Surrogate-model predictions for possibly hypothetical materials (not simulated directly).

ML-HSE06 run on LaYMgSiO6 (P21) finished: estimated band gap = 6.56 eV
ML-HSE06 run on As10Ce2FeGd7 (I4/mcm) finished: estimated band gap = 0.00 eV
ML-HSE06 run on ScGaO3 (I-4m2) finished: estimated band gap = 4.47 eV
ML-HSE06 run on GaInN4Na2 (Pn-3m) finished: estimated band gap = 1.67 eV
ML-HSE06 run on MoSiSe4 (C2/m) finished: estimated band gap = 0.58 eV
ML-HSE06 run on B2Ca3Ir7 (R-3m) finished: estimated band gap = 0.00 eV
ML-HSE06 run on CrGe6LiP6Rb2 (Fm-3m) finished: estimated band gap = 0.41 eV
ML-HSE06 run on Ba2BiPaS6 (C2/m) finished: estimated band gap = 2.63 eV